Machine-learning estimates, not calculations

crystal, space group, case, theory, result
α-quartz SiO2, "P3221, trigonal", defect pair of C at the Si position and P at the O position, ML-predicted hybrid DFT (HSE06), "complex binding energy (C_Si^+1 + P_O^+1 ⇌ (C_Si-P_O)^+2, isolated defects minus complex) 3.55 eV"
rutile SnO2, -, defect pair of Ag at the Sn position and a vanadium interstitial defect, surrogate hybrid DFT (HSE06), "complex binding energy (Ag_Sn^-3 + vanadium_i^+2 ⇌ (Ag_Sn-vanadium_i)^-1, isolated defects minus complex) 3.59 eV"